Estimates for ideal, clean interfaces

{"formula": "Gd2BiO2(101) on CaWO4(001)", "xc": "surrogate r2SCAN+rVV10", "remark": "this method failed a lab check: work of separation", "interfacial work of separation [J m⁻²]": 1.01}